These calculated values have been blurred a little, so none is exact

Al on Zn's site next to Cl on Se's site in zinc-blende ZnSe in F-43m was studied in approximate DFT-HSE06, where its complex binding energy (positive means attraction) for Al_Zn^{+1} + Cl_Se^{+1} → (Al_Zn–Cl_Se)^{+2} equals -0.5 eV.

A defect pair of Al incorporated on the B sublattice and antisite N on the B sublattice in h-BN in P6_3/mmc was studied in approximate DFT-HSE06, where its complex binding energy (positive means attraction) for neutral pair from neutral constituents equals 0.45 eV.

Within approximate DFT-HSE06, a defect pair of Mg incorporated on the Al sublattice and an Al vacancy in sapphire (Al2O3) (remark: Mg_Al–v_Al(+1) can rearrange into a lower defect; the host may rearrange around Mg_Al–v_Al(+1); Mg_Al–v_Al can rearrange into a lower defect; v_Al(+2) can rearrange into a lower defect; the host may rearrange around v_Al(+2); v_Al can rearrange into a lower defect) is found to have a complex binding energy (positive means attraction) for Mg_Al^{-1} + V_Al^{+2} → (Mg_Al–V_Al)^{+1} of 0.74 eV.

Within approximate DFT-HSE06, As on Si's site next to P on Si's site in zinc-blende SiGe in F-43m (an ordered alloy) (remark: As_Si–P_Si(+1) can rearrange into a lower defect; As_Si–P_Si can rearrange into a lower defect; P_Si(+1) can rearrange into a lower defect) is found to have a complex binding energy (positive means attraction) for As_Si^{+1} + P_Si^{+1} + e⁻ → (As_Si–P_Si)^{+1} of -0.1 eV.

Within approximate DFT-HSE06, a defect pair of W incorporated on the Hf sublattice and H at an interstitial site in m-HfO2 is found to have a complex binding energy (positive means attraction) for W_Hf^{0} + H_i^{-1} → (W_Hf–H_i)^{-1} of 0.19 eV.

A defect pair of Sr incorporated on the La sublattice and an O vacancy in rhombohedral perovskite AlLaO3 was studied in approximate DFT-HSE06, where its complex binding energy (positive means attraction) for neutral pair from neutral constituents equals 3.66 eV.

B on Si's site next to interstitial C in diamond cubic Si in Fd-3m was studied in approximate DFT-HSE06, where its complex binding energy (positive means attraction) for B_Si^{-1} + C_i^{0} → (B_Si–C_i)^{-1} equals 1.06 eV.

Within approximate DFT-HSE06, a defect pair of Mg incorporated on the Ga sublattice and Zn incorporated on the Ga sublattice in β-Ga2O3 is found to have a complex binding energy (positive means attraction) for Mg_Ga^{-1} + Zn_Ga^{-1} → (Mg_Ga–Zn_Ga)^{-2} of -0.04 eV.

Within approximate DFT-HSE06, La on Hf's site next to Ta on Hf's site in HfZrO4 in Pc (an ordered alloy) is found to have a complex binding energy (positive means attraction) for La_Hf^{0} + Ta_Hf^{+1} → (La_Hf–Ta_Hf)^{+1} of 0.21 eV.

Within approximate DFT-HSE06, S on P's site next to S on P's site in zinc-blende GaP in F-43m (remark: the host may rearrange around S_P–S_P(0)) is found to have a complex binding energy (positive means attraction) for S_P^{+1} + S_P^{+1} + 2 e⁻ → (S_P–S_P)^{0} of 0.97 eV.

A defect pair of N incorporated on the O sublattice and N incorporated on the O sublattice in monoclinic ZrO2 was studied in approximate DFT-HSE06, where its complex binding energy (positive means attraction) for N_O^{-1} + N_O^{-1} → (N_O–N_O)^{-2} equals -0.68 eV.

A defect pair of Li incorporated on the Mg sublattice and Ti incorporated on the Mg sublattice in rock salt MgO was studied in approximate DFT-HSE06, where its complex binding energy (positive means attraction) for Li_Mg^{-1} + Ti_Mg^{+1} → (Li_Mg–Ti_Mg)^{0} equals 0.33 eV.